Predictions of a model fitted to DFT for materials that may not exist

Zr2Cu5Zn5 [Pmmm] by ML-DFT-r2SCAN → ω_p 4.39 eV
CrThN3 [Pm-3m] by ML-DFT-r2SCAN → ω_p 4.02 eV
In2 Sn2 Te3 [R-3m] by ML-DFT-r2SCAN → ω_p 1.36 eV
Al2 Si1 [Pmma] by ML-DFT-r2SCAN → ω_p 9.23 eV
Se1 Zr3 [P-1] by ML-r2SCAN, from the Fermi surface → mean plasma frequency 1.78 eV
Ge1 Hf1 Mn2 Si1 [Pc] by ML-DFT-r2SCAN → ω_p 2.20 eV
La2Ti2SnRu2Rh2 [P4/mmm] by ML-DFT-r2SCAN → ω_p 3.17 eV
Hf1 Mo1 Sn1 [I4mm] by ML-DFT-r2SCAN → ω_p 1.75 eV
Ba2 Ga7 Pd4 Sb2 Sn3 [Fm-3m] by ML-DFT-r2SCAN → ω_p 3.29 eV
Ag2 In9 Sb1 [P4/mmm] by ML-DFT-r2SCAN → ω_p 6.82 eV
Ag1 Ru2 Sn6 [P-3m1] by ML-DFT-r2SCAN → ω_p 4.08 eV
Ir1 Mg3 Pd2 Y3 [P-62m] by ML-DFT-r2SCAN → ω_p 3.22 eV
Cr1 Mo6 W5 [Immm] by ML-DFT-r2SCAN → ω_p 5.80 eV
Al2AsSe [I41/amd] by ML-r2SCAN+rVV10 → ω_p 5.00 eV
Fe1 In1 Zn4 [Pmma] by ML-DFT-r2SCAN → ω_p 3.39 eV
Al5 Mn2 Nb1 Rh6 Ta1 [P4/nmm] by ML-DFT-r2SCAN → ω_p 2.77 eV